Properties predicted by machine learning for materials that may not exist:

Tm₂Si₃O₉ in No. 199
functional: ML-r2SCAN
electronic permittivity: 2.9

ThCsS₂F(101̄) in No. 11
functional: ML-r2SCAN+rVV10
ionization energy: 5.1 eV